V$_{3}$Ti$_{2}$Si$_{4}$(010) surface (No. 14) | ML-r2SCAN | work function: 4.43 eV
Pa$_{2}$PrO$_{6}$(0001) surface (No. 164) | ML-r2SCAN+rVV10 | work function: 2.57 eV
Au$_{2}$Zn$_{3}$Sc$_{4}$O$_{6}$(101) surface (No. 139) | ML-r2SCAN | work function: 3.73 eV
Dy2CoCu8Se3S4 (P-42m, No. 111), (110) surface | ML-r2SCAN | work function: 4.57 eV
AgPdTb$_{2}$(211) surface (No. 225) | ML-r2SCAN | work function: 3.13 eV
SnMg$_{3}$(221) surface (No. 221) | ML-r2SCAN+rVV10 | work function: 3.77 eV
K2LiZr2In3 (P-4m2), (100) surface | ML-r2SCAN | work function: 2.64 eV
Mg$_{4}$Y$_{3}$Ge$_{4}$(011) surface (No. 71) | ML-r2SCAN | work function: 3.12 eV
AgSr$_{2}$Ba$_{8}$(20-3) surface (No. 12) | ML-r2SCAN | work function: 2.41 eV
AlCo$_{2}$Ta$_{3}$B$_{4}$(11-23) surface (No. 194) | ML-r2SCAN | work function: 4.55 eV
Sm12Mn3Pt (Pmma), (010) surface | ML-r2SCAN | work function: 2.92 eV
Nd3Sc2B5C5 (P2/m), (100) surface | ML-r2SCAN | work function: 3.29 eV
Pr5CuBi3(0001) (P63/mcm, No. 193) | ML-r2SCAN | work function: 2.63 eV
CoGa$_{4}$Al$_{2}$Mn$_{2}$Y$_{3}$(11-3) surface (No. 8) | ML-r2SCAN | work function: 3.92 eV
EuCdPb (P63mc), (10-11) surface | ML-r2SCAN | work function: 3.15 eV
Fe$_{3}$Ta$_{2}$Si(10-14) surface (No. 166) | ML-r2SCAN | work function: 4.10 eV
Na4Pd3RhO8 (C2/m), (31-1) surface | ML-r2SCAN | work function: 4.01 eV
V$_{2}$FeO$_{4}$(111) surface (No. 227) | ML-r2SCAN | work function: 3.38 eV
SrPd2Ga3 (P6/mmm), (20-21) surface | ML-r2SCAN | work function: 3.60 eV
Mg6AgIn (P-6m2), (10-10) surface | ML-r2SCAN | work function: 3.80 eV
CuTi$_{2}$Zr(111) surface (No. 123) | ML-r2SCAN | work function: 4.00 eV
CaPt4Ga6 (P-6m2), (10-13) surface | ML-r2SCAN | work function: 4.08 eV
Ag2GaS3 (Cc), (101) surface | ML-r2SCAN+rVV10 | work function: 5.90 eV
LaAg3 (R-3m), (10-14) surface | ML-r2SCAN+rVV10 | work function: 3.34 eV